Compound & Space group & Theory & Remark & Result \\
\hline
Nb3Ga11MgO24 & Cm & ML-r2SCAN meta-GGA & - & hole mass 9 m0 \\
amorphous Al–Hf–Si–Ti–O (18.2 at.% Al, 10.2 at.% Hf, 6.5 at.% Si, 1.5 at.% Ti and 63.6 at.% O) & - & ML-r²SCAN with HSE06's shift & a learned potential made the glass; this method failed a lab check & estimated Tauc gap 4.6 eV \\